Machine-learned estimates follow: all values approximate what the named method would give, and none is a calculation or measurement. Some random noise has been added.

This section concerns the Ga(010)-on-MgF2(110) (rutile structure) interface carrying an amount of Al equivalent to 1.38 ML (remark: not checked against measurements), whose relaxed work of separation (cost per unit area of detaching the film, with the impurity on the more favourable face) in surrogate r2SCAN is 0.4 J/m².
For the impurity-modified work of separation of Bi(0001) on NiSi2(110) (fluorite structure) with N at a dose of 1.3e15 cm^-2 where the two meet (remark: this method has passed no lab check, and failed one on pairs that react), surrogate r2SCAN+rVV10 yields 0.7 J/m².
The entry for Rh(111) deposited over 0.59 ML of H on WO3(010) (monoclinic tungsten trioxide structure) (remark: this method failed a lab check: a work of adhesion's change between two substrates) records the surrogate r2SCAN+rVV10 work of separation as about 0.5 J/m².
The short answer is that the surrogate r2SCAN+rVV10 relaxed work of separation for the Ti(0001)/SnO2(110) (rutile structure) interface after the addition of an amount of F equivalent to 0.50 ML (remark: this method failed a lab check: a work of adhesion's change between two substrates) is 4.9 J/m².
For the relaxed separation work (lower of the values for leaving the impurity on the film or on the substrate) of the Au(111)/Si-ended X1 oxyorthosilicate-type La2SiO5(010) boundary decorated with Ti at an areal density of 8.1 nm^-2 (remark: not checked against measurements), surrogate r2SCAN yields 1.52 J/m².
The separation energy per unit area (after relaxation, impurity kept on the side that minimizes the energy) for TiO2(110) (rutile structure) coated with Zn(0001), with a sheet density of 7.8e14 H atoms per cm² at the boundary (remark: not checked against measurements), according to surrogate r2SCAN, is about 0.0 J/m2.
The table lists the surrogate r2SCAN separation energy per unit area (after relaxation, impurity kept on the side that minimizes the energy) for the Cd(0001)-on-CoSi(110) (FeSi structure) interface carrying Zr at a dose of 3.7e14 cm^-2 (remark: not checked against measurements) as 1.3 J/m².
